# Machine-learning estimates for possibly hypothetical materials (not calculations)

Task: estimate the ML-HSE06 result for a (02-21)-oriented surface of MgP2N4 (space group No. 148) (from the bulk band edges).
Answer: electron affinity (EA) 1.02 eV

Task: estimate the ML-r²SCAN result for a (001)-oriented surface of Cd2SiGeP4 (space group No. 82) (from the bulk band edges).
Answer: electron affinity (EA) 4.02 eV